Predictions of a model fitted to DFT for real and hypothetical materials (not calculations).

1. monolayer GaSe on TaS2: ML-r2SCAN+rVV10 with HSE06 band edges (remark: this method failed a lab check) electron barrier 2.45 eV
2. Sc2SnO5 in Pbcn: ML-r2SCAN+rVV10 electron effective mass 0.56 electron masses
3. SnYNaO4 in P-42m: ML-r2SCAN electron effective mass 0.44 electron masses
4. Ca2Pd3O8 in R-3m: ML-r2SCAN electron effective mass 1.76 electron masses
5. RbTlMgF4 in I4mm, N on Mg's site: ML-HSE06 (remark: further charges may be stable) transition level above valence band (0/-1) 3.27 eV
6. TaAlSr4O8 in Cmmm, neutral oxygen vacancy, μ_O at the O-rich limit: ML-r2SCAN formation energy 6.74 eV
7. Si (111)/ReB2 interface, with Pt segregation: ML-r2SCAN interface energy 1.44 J/m²
8. AgNaCs2F6 in Fm-3m: ML-r2SCAN static dielectric constant 6.6